Machine-learning estimates, not calculations

crystal, method, remark, interfacial work of separation [J/m2]
tetragonal AgAlSe2(101) covered by hexagonal close-packed Os(0001), ML-r²SCAN+rVV10, this method failed a lab check: work of separation, 1.78